Task: estimate the ML-r2SCAN+U result for Ni2Mn3Sn(PO4)6 (space group P1).
Answer: bulk modulus 140 GPa

Q: What does ML-DFT (r2SCAN) give for Y2RhZn4Si2 (space group I4/mmm)?
A: The bulk modulus is 103 GPa.

Q: What does ML-DFT (r2SCAN) give for Dy3CrNi3Sn4Rh2 (space group P212121)?
A: The bulk modulus is 114 GPa.

Task: estimate the ML-DFT (r2SCAN) result for Al2Cr2Sc9V3 (space group R-3m, rhombohedral).
Answer: bulk modulus 70 GPa